# Estimates from a network trained on simulations

ML-r2SCAN meta-GGA run on Pt₃RhGe₂ [R3, rhombohedral] finished: plasma frequency = 2.90 eV
ML-r2SCAN meta-GGA run on Pd₁₂ZnMn₃ [P4/mmm, tetragonal] finished: plasma frequency = 4.51 eV
ML-r2SCAN meta-GGA run on Ta₃Zn₄PtRh₄ [P4/nmm, tetragonal] finished: plasma frequency = 3.81 eV
ML-r2SCAN meta-GGA run on LaMg3Ga3Ag2 [C2/m] finished: plasma frequency = 4.29 eV
ML-r2SCAN, from the Fermi surface run on CsSrBiNbO₆ [F4̄3m, cubic] finished: mean plasma frequency = 2.83 eV
ML-r2SCAN+rVV10 run on Ca6DyTe8 [Fm-3m] finished: plasma frequency = 1.72 eV
ML-r2SCAN meta-GGA run on Mg₆MnPt₅ [Immm, orthorhombic] finished: plasma frequency = 5.28 eV
ML-r2SCAN meta-GGA run on Pr₂Zn₃Ga₁₂Cu₂Rh₄ [P3̄m1, trigonal] finished: plasma frequency = 4.21 eV
ML-r2SCAN meta-GGA run on AuFe₂Zn₉ [Pbcn, orthorhombic] finished: plasma frequency = 3.07 eV
ML-r2SCAN meta-GGA run on GaNi₂₀Ir₇Ru₈ [P4/mmm, tetragonal] finished: plasma frequency = 3.71 eV
ML-r2SCAN meta-GGA run on Y₄Sc₂Al₂Co₄HgPt₂ [C2/c, monoclinic] finished: plasma frequency = 1.87 eV
ML-r2SCAN meta-GGA run on MgRh2Si [P4/mmm] finished: plasma frequency = 4.99 eV